Task: estimate the ML-r²SCAN result for Hf₀.₅₂Al₀.₃Sr₀.₁₈O₁.₆₇ glass (remark: a learned potential made the glass).
Answer: static k value 14.5

Q: What does ML-r²SCAN+rVV10 give for the BaCdSiO₄ (101̄) surface (P2₁/m, no. 11)?
A: The ionisation energy is 5.36 eV.

Task: estimate the ML-r²SCAN result for the crystalline Cu₃Pd/a-HfO₂ interface (remark: a learned potential made the glass; this method failed a lab check).
Answer: EWF 4.61 eV

Task: estimate the ML model of a dielectric-dependent hybrid with spin–orbit coupling result for PbHfO3/PbZr0.25Sn0.75O3 on PbZr0.75Sn0.25O3(001) (remark: this method failed a lab check).
Answer: valence band offset Ev(PbHfO₃) − Ev(PbZr₀.₂₅Sn₀.₇₅O₃) 0.23 eV

Task: estimate the ML-r²SCAN+rVV10 result for Fe(110)/PtSi(011) (MnP type) (remark: this method failed a lab check).
Answer: interfacial cleavage energy 3.49 J/m^2

Q: What does ML-r²SCAN+rVV10 with HSE06 band edges give for Ag(111)/KBr(110) (rock salt type)?
A: The Schottky barrier to the conduction band is 2.35 eV.

Task: estimate the ML-r²SCAN result for a-SiO₂/(Li,Po)Ox/a-HfO₂ (Li:Po = 50:50 in the interlayer) (remark: a learned potential made the glass; this method failed a lab check; the HfO2 is largely crystalline).
Answer: shift in threshold voltage -1.015 V

Q: What does ML-r²SCAN give for Bi₆TiO₈(PO₄)₂ (C2, no. 5)?
A: The K0 is 60 GPa.

Task: estimate the ML-r²SCAN on a learned potential's paths result for titanium interstitial migration in Ti₃FeB₇ (Cmcm, no. 63) (path: the easiest).
Answer: activation barrier for hopping 1.23 eV

Q: What does ML-r²SCAN give for the Ba₃TeSe₂ (0001) surface (P3̄m1, no. 164)?
A: The surface energy γ is 0.72 J/m^2.

Q: What does ML-r²SCAN+rVV10 with HSE06 band edges give for N on Te's site in BaYAgTe3 (Cmcm) (remark: further charges may be stable)?
A: The (0/-1) level relative to the valence band maximum is 0.00 eV.

Q: What does ML-HSE06 with spin–orbit coupling give for the InAs₀.₀₆₂₅Sb₀.₉₃₇₅–In₀.₇₅Al₀.₂₅As heterointerface grown on InP(001) (remark: this method failed a lab check)?
A: The conduction band offset Ec(In₀.₇₅Al₀.₂₅As) − Ec(InAs₀.₀₆₂₅Sb₀.₉₃₇₅) is -0.19 eV.

Q: What does ML-r²SCAN+rVV10 give for Y₉Mn₃FeNiTe₇ (P4̄, no. 81)?
A: The K0 is 64 GPa.

Task: estimate the ML-HSE result for Sr₂CaO₄ (Imma, no. 74).
Answer: ε∞ 3.10

Task: estimate the ML-r²SCAN result for CaY₅Ru₄ (P4/mmm, no. 123).
Answer: electron-phonon resistivity at 300 K 14.5 μΩ·cm

Q: What does ML-r²SCAN give for the (130) surface of Ca3O(CO4) (Cmcm)?
A: The surface energy γ is 0.70 J/m^2.